Surrogate-model predictions

* Pd(111) on LaInO3(010) (orthorhombic perovskite structure): estimated r2SCAN+rVV10 (remark: this method failed a lab check: a work of adhesion's change between two substrates) ideal work of separation (W_sep) 2 J m-2
* P4/mmm CuAu(110) on Fd-3m YIr2(111): estimated r2SCAN+rVV10 separation work 3.1 J m-2
* cubic LaRh2(100) deposited on orthorhombic Ti9Se2(010): estimated r2SCAN+rVV10 separation work 2.9 J m-2
* Cmcm Pd3Te2(010) on C2/m Sr2Ru3O10(10-1): estimated r2SCAN+rVV10 separation work 1.2 J m-2
* body-centered cubic Li(100) deposited on orthorhombic inverse perovskite Sr3SiO(010): estimated r2SCAN+rVV10 (remark: this method failed a lab check: work of separation) separation work 1 J m-2
* D019 Ti3Al(10-10) deposited on monoclinic NdSe2(100): estimated r2SCAN+rVV10 (remark: this method failed a lab check: work of separation) separation work 2.2 J m-2
* F-43m ZnS(111)B on R-3m KErTe2(0001): estimated r2SCAN+rVV10 separation work 0.6 J m-2
* body-centered cubic Nb(100) deposited on orthorhombic LaLuO3(001): estimated r2SCAN+rVV10 (remark: this method failed a lab check: work of separation) separation work 2.3 J m-2
* cubic YZn(110) deposited on hexagonal SrP(10-10): estimated r2SCAN+rVV10 (remark: this method failed a lab check: work of separation) separation work 1.5 J m-2
* I41/a CaZnF4(112) on P42/nmc ZrO2(101): estimated r2SCAN+rVV10 separation work 1.8 J m-2
* Fm-3m ZrB12(111) on Pm-3m TiRu(110): estimated r2SCAN+rVV10 separation work 5.6 J m-2
* tetragonal AgAuF4(101) deposited on hexagonal WSe2(0001): estimated r2SCAN+rVV10 separation work 0.2 J m-2
* R-3m KLuS2(10-14) on P212121 BaSiO3(001): estimated r2SCAN+rVV10 separation work 0.7 J m-2
* face-centered cubic Au(111) deposited on trigonal Pr2O2S(01-11): estimated r2SCAN+rVV10 (remark: this method failed a lab check: work of separation) separation work 0.9 J m-2
* A15 Nb3Te(110) deposited on cubic Cs2SnCl6(100): estimated r2SCAN+rVV10 (remark: this method failed a lab check: work of separation) separation work 0.6 J m-2
* R-3m Y2C(10-14) on Fm-3m ScN(100): estimated r2SCAN+rVV10 (remark: this method failed a lab check: work of separation) separation work 1.5 J m-2